Estimates, from a fitted model

For each compound: ML-estimated energy of formation [eV/atom]; ML-estimated melting point [K]; ML-estimated Debye temperature θ_D [kelvins]; ML-estimated incompressibility [gigapascals]; ML-estimated thermal conductivity [W/(m K)]
Au0.95Ge0.05 0.03 1100 150 160 80
BaCsZr2F11 -3.94 910 220 26 1.0
K1.996Li0.004O2 [#64] -1.29 910 290 35 1.7
GdAs3 -0.79 1400 250 68 4.4
CaCu2F6 -2.68 1200 390 63 2.5
CsCrBr4 -1.41 800 120 11 0.62
Tl3SbPd2Se6 -0.34 840 140 29 0.57
Cu2HgGa -0.05 740 200 100 50
TiS4C -0.59 720 240 18 2.7
IrCl2O3 -0.44 500 200 25 5.7
KNbSe5 -0.76 870 170 18 0.9
PtMg [#191] -0.78 1900 290 130 160
FeAg 0.25 1300 280 110 52
B2Ir4PdO4F14 -1.79 810 250 51 2.4
CuI2 -0.23 650 130 18 1.5
Ba4O10Ti3 -3.38 1800 390 110 1.7
Zn2CH2O5 -1.53 950 400 65 1.9
Ru0.9Ir0.1O2 -1.07 1700 540 280 26
RhSF [#156] -1.13 1200 300 68 10
Li10In2GeO10 -2.13 1500 560 90 3.2
NaTaSe2 -1.09 1600 280 73 3.6
KSrN -0.34 1000 260 41 2.5
Ho5Ga3 -0.61 1500 240 63 3.0
Cd2Pb6 0.01 510 100 38 22
Cu2Mo3WO12 -1.79 1300 370 110 2.4
Rb2PtF4 -2.31 910 190 26 1.1
GdIrOF5 -2.77 1100 270 64 2.0
TiB4Te12 -0.13 860 180 25 1.5
SnPt2 -0.45 1500 220 180 38
Pr0.15Lu0.85MnS2.968 -1.63 1500 290 71 1.3
MgTiBr6 -1.49 660 170 16 0.9
HfF3 -3.57 1300 270 59 20